Estimated by a model fitted to DFT

Formula	Space group	System	Method	Remark	Result
ZnTe	F-43m	arsenic migration by the interstitial mechanism, zinc-blende, charge 0	ML-predicted r2SCAN	-	migration barrier 0.49 eV
zinc-blende InP	-	Zn replacing an In atom beside Ti substituting for In	ML-predicted HSE06	-	binding energy (positive if they attract) (between neutral defects) 1.33 eV
c-Si	-	Al_Si-Ga_Si complex	estimated HSE06	shallow levels aren't counted	transition level above valence band (-1/-2) 0.85 eV
germanium	-	substitutional N on the Ge sublattice paired with a Fe_i interstitial	ML-predicted HSE06	-	binding energy with the Fermi level at mid-gap 1.4 eV
β-Ga2O3	-	As on O's site next to Mg on Ga's site	ML-predicted HSE06	-	binding energy of the 0 complex 0.37 eV
wurtzite GaN	-	substitutional Ta on the Ga site with the Zn-on-Ga substitution as its nearest neighbour	surrogate HSE06	shallow levels aren't counted	+1/0 ionization level above the VBM 2.96 eV
rock-salt ZrN	-	Ag_Zr with a neighbouring V_Zr	ML-predicted r2SCAN	-	migration barrier 3.37 eV
Hf0.5Zr0.5O2 in hafnia's polar orthorhombic form, with Hf and Zr in alternate (001) planes	-	La_Zr-Cu_i complex	ML-estimated HSE06	-	binding energy, neutral complex from neutral partners 4.58 eV
Si2N2O	Cmc21	extra Mn atom between lattice sites adjacent to substitutional Te on the O site	ML-HSE06	shallow levels aren't counted	depth of the 0/-1 level below the CBM 1.33 eV
α-quartz SiO2	-	Mg_Si-Na_i pair	estimated HSE06	-	binding energy (positive if they attract) (Mg_Si(0) + Na_i(+1) → Mg_Si–Na_i(+1)) 0.99 eV
c-BN	-	nearest-neighbour configuration of Be on the B sublattice and Si substituting for N	surrogate HSE06	-	binding energy (positive if they attract) (Be_B(-1) + Si_N(-1) → Be_B–Si_N(-2)) -1.53 eV
monoclinic HfO2	-	substitutional Sc on the Hf sublattice next to Si at a Hf site	surrogate HSE06	-	binding energy of the +1 complex 0.48 eV
4H-SiC	-	O on C's site next to interstitial K	estimated HSE06	shallow levels aren't counted	transition level above valence band (+2/+1) 1.42 eV
theta-Al2O3	C2/m	Ca on the Al sublattice as a nearest neighbour of the Ga_Al substitutional defect	surrogate HSE06	-	binding energy with pair and constituents neutral 0.03 eV
monoclinic ZrO2	-	substitutional Si on the Zr sublattice paired with a W atom occupying a Zr site	surrogate HSE06	-	binding energy of the -2 complex 0.1 eV
bixbyite In2O3	Ia-3	C on O's site next to interstitial K	surrogate HSE06	-	binding energy for C_O(+2) + K_i(+1) + e⁻ → C_O–K_i(+2) -0.26 eV
zinc-blende GaSb	-	Co_i, q = +1	ML-HSE06	-	migration energy 0.49 eV
zinc-blende GaP	-	V_P-F_i pair	surrogate HSE06	-	stabilization energy of the pair in v_P(-1) + F_i(-1) → v_P–F_i(-2) 0.83 eV
YOF	-	substitutional Lu on the Y sublattice diffusing with a Y vacancy carrying total charge -3, rhombohedral	surrogate r2SCAN	-	long-range migration barrier 3.11 eV
C-type Sc2O3	-	P-on-Sc substitution in the first coordination shell of the Mn interstitial	ML-HSE06	shallow levels aren't counted	transition level above valence band (0/-1) 4.35 eV
fluorite CeO2	-	1NN complex of an extra Cr atom between lattice sites with a single F interstitial	ML-estimated HSE06	-	neutral complex dissociation energy 2.59 eV
bulk 2H-MoS2	-	Ge replacing a Mo atom paired with a Mo_S substitution	ML-estimated HSE06	-	binding energy for E_F pinned at the valence band's top 1.13 eV
rutile SnO2	-	Mg on Sn's site next to a vacancy of Sn	surrogate HSE06	shallow levels aren't counted	(-2/-3) level measured from the valence band maximum 2.77 eV
hexagonal La2O3	P-3m1	first-neighbour pair formed by interstitial Ni and one O atom in place of a host La atom	surrogate HSE06	shallow levels aren't counted	position of the -1/-2 level above the VBM 3.37 eV